Estimates, from a fitted model

# ML-estimated band gap [electron volts]
Cd4Ge3MgRb6Te14: 1.24
Eu2Ge2OS6Sr: 2.26
Sb0.4As1.6Se5: 1.62
hexagonal AlP0.75As0.25 (P6_3mc, No. 186): 2.34
Ca6Al6Ag2B6O25: 4.90
Zn0.7Mg0.3Ga2O4: 4.63
Bi2O4Sr3Te2: 1.07
Cs0.75K0.25Br: 6.84
KZrCl0.01F4.99: 8.34
Ho1.4In0.6S3: 2.10
Sr0.95Ba0.05Mn2As2: 0.91
Se0.8Te0.2Br4: 2.27
K0.51Cs0.49Cl: 8.19
CoGdO3: 1.27
Bi2Se0.9Ge0.1I2O11: 3.63
Co3Nd6O21Ru3Sm2: 0.61